Machine-learning estimates for possibly hypothetical materials (not first-principles results).

Crystal; Symmetry; Theory; α_dir(589 nm) [per μm]
CsCN; R3m, #160; ML-r2SCAN shifted to the HSE06 gap; 0